All results below come from a machine-learned surrogate that estimates what the named method would give; none is a calculation or measurement. Some random noise has been added.

The value we adopt for the surrogate r2SCAN best-site segregation energy (interface minus semiconductor interior) of Zn substituting for Ge at the plane of contact between Ca5Ge3 and Ge(001) (remark: an idealized interface) is -1.1 eV.
Surrogate r2SCAN predicts the bulk-to-interface segregation energy for the Mg-on-Si substitution at the interface that SiGe(110) forms with NiSi2 (fluorite type) (remark: an idealized interface) to be -2.61 eV.
Surrogate r2SCAN predicts the interface segregation energy for F at an interstitial site at the boundary between Si(111) and a film of YGa (remark: an idealized interface) to be -4.6 eV.
For a system consisting of a single Hf interstitial at the interface that Si(001) forms with amorphous ScTaO4 (remark: an idealized interface; a learned potential made the glass), the surrogate r2SCAN bulk-to-interface segregation energy is -3.1 eV.
The short answer is that the surrogate r2SCAN segregation energy per atom (most stable interface position minus a position inside the semiconductor) for an interstitial B atom at the interface that SiGe(110) forms with Pt (fcc) (remark: an idealized interface) is -2.63 eV.
The surrogate r2SCAN result for the interfacial segregation energy (energy at the preferred interface site, taking the semiconductor interior as zero) of an interface between amorphous Hf2La2O7 and Si(001) containing a single Ta interstitial (remark: an idealized interface; a learned potential made the glass) is 0.57 eV.
Note that the surrogate r2SCAN dopant segregation energy (best interface site relative to the semiconductor interior, negative if the interface is preferred) for the Cu_i defect located at the SiGe(110)/Ir2Si (Co2Si type) boundary (remark: an idealized interface) is -1.53 eV.
Q: What is the surrogate r2SCAN segregation energy per dopant atom for a single Mo interstitial placed at the PtGe2 (CaCl2 type)-on-Si(001) interface (remark: an idealized interface)? A: -1.43 eV.
As for a substitutional Zn atom at the buried interface of In-covered Ge(110) (remark: an idealized interface), the segregation energy (final minus initial energy as the dopant leaves the semiconductor interior for the best interface site) with surrogate r2SCAN comes out at -0.31 eV.
Next is substitutional Al on the Ge site sitting between the amorphous Tm0.9Zn0.1O1.45 film and the Ge(001) surface (remark: an idealized interface; a learned potential made the glass), where surrogate r2SCAN puts the interface segregation energy at -3.7 eV.
The surrogate r2SCAN number for the dopant segregation energy (best interface site relative to the semiconductor interior, negative if the interface is preferred) of the CoSi2/Ge(001) interface with Au at an interstitial site (remark: an idealized interface) is about -2.7 eV.
